{"compound": "ordered Cd0.2Zn0.8Se", "space_group": "#160", "system": "Li_Zn", "method": "ML-r2SCAN with HSE06 band edges", "remark": "further charges may be stable", "trap level E_t − E_v (0/-) [eV]": 0.10}
{"compound": "Ca4GeP4", "space_group": "P42/nmc", "system": "O on P's site", "method": "ML-r2SCAN with HSE06 band edges", "remark": "further charges may be stable", "trap level E_t − E_v (0/-) [eV]": 0.66}
{"compound": "ZnGeP2", "space_group": "#122", "system": "P_Zn", "method": "ML-HSE06 hybrid DFT", "remark": "further charges may be stable", "trap level E_t − E_v (0/-) [eV]": 1.39}
{"compound": "SnOI2", "space_group": "#29", "system": "Rh_Sn", "method": "ML-HSE06 hybrid DFT", "remark": "further charges may be stable", "trap level E_t − E_v (0/-) [eV]": 1.02}